Nb3Sb/HfSiO4 by ML-r²SCAN (remark: a learned potential made the glass) → unrelaxed W_ad 0.65 J m⁻²
In3Ti/ZrO2 by ML-r²SCAN (remark: a learned potential made the glass) → unrelaxed W_ad 1.11 J m⁻²
Mo3Sn/Al2O3, with 7 O/nm² at the interface by ML-r²SCAN (remark: a learned potential made the glass) → unrelaxed W_ad 1.76 J m⁻²
Ca3Ru/Al2O3 by ML-r²SCAN (remark: a learned potential made the glass) → unrelaxed W_ad 2.49 J m⁻²
crystalline Ag3Ti on amorphous Al2O3 with 2 O/nm² between them by ML-r²SCAN (remark: a learned potential made the glass) → unrelaxed W_ad 2.34 J m⁻²
crystalline Ag3HfN4/ZrO2 by ML-r²SCAN (remark: a learned potential made the glass) → unrelaxed W_ad 1.82 J m⁻²
HfSi/Al2O3 by ML-r²SCAN (remark: a learned potential made the glass) → unrelaxed W_ad 1.97 J m⁻²
crystalline TaZr/HfO2 by ML-r²SCAN (remark: a learned potential made the glass) → unrelaxed W_ad 3.59 J m⁻²
CaZr/Al2O3 by ML-r²SCAN (remark: a learned potential made the glass) → unrelaxed W_ad 2.82 J m⁻²
WZn/Al2O3 by ML-r²SCAN (remark: a learned potential made the glass) → unrelaxed W_ad 1.03 J m⁻²
LaSc/SiO2 by ML-r²SCAN (remark: a learned potential made the glass) → unrelaxed W_ad 3.11 J m⁻²
Al3W/HfSiO4 by ML-r²SCAN (remark: a learned potential made the glass) → unrelaxed W_ad 1.08 J m⁻²
MoPd/Al2O3 by ML-r²SCAN (remark: a learned potential made the glass) → unrelaxed W_ad 1.30 J m⁻²
Sb3Mo/HfO2 by ML-r²SCAN (remark: a learned potential made the glass) → unrelaxed W_ad 0.29 J m⁻²
crystalline Hf3MoC4/ZrO2 by ML-r²SCAN (remark: a learned potential made the glass) → unrelaxed W_ad 2.22 J m⁻²
crystalline Zr3Hf/Al2O3, with 4.5 O/nm² at the interface by ML-r²SCAN (remark: a learned potential made the glass) → unrelaxed W_ad 2.81 J m⁻²